MnSnF4 in C2/c | ML-r2SCAN+U+rVV10 | density-of-states mass md* for holes 5.9 m_0
InSb2Se in P-1 | ML-r2SCAN+rVV10 | density-of-states mass md* for holes 1.09 m_0
RaSeO4 in P21/c | ML-r²SCAN | density-of-states mass md* for holes 9.3 m_0
Ag2(SO4)3 in Cmce | ML-r²SCAN | density-of-states mass md* for holes 6.8 m_0
KCeAgSe3 in Pbcn | ML-r2SCAN+rVV10 | density-of-states mass md* for holes 3.45 m_0
KAc4F13 in I-4 | ML-r²SCAN | density-of-states mass md* for holes 18.5 m_0
Mg3Si2Hg3As12 in I-4 | ML-r²SCAN | density-of-states mass md* for holes 1.64 m_0
CsLa2Mn2F11 in I4/mmm | ML-r2SCAN+U | density-of-states mass md* for holes 19.6 m_0
Rb2Br2Cl in C2/m | ML-r2SCAN+rVV10 | density-of-states mass md* for holes 8.4 m_0
Te12H16FeN2O8 in P-1 | ML-r2SCAN+rVV10 | density-of-states mass md* for holes 6.7 m_0
Sr2Zn2As3 in C2/m | ML-r2SCAN+rVV10 | density-of-states mass md* for holes 0.80 m_0
SrLaAuSe3 in P21/m | ML-r2SCAN+rVV10 | density-of-states mass md* for holes 1.33 m_0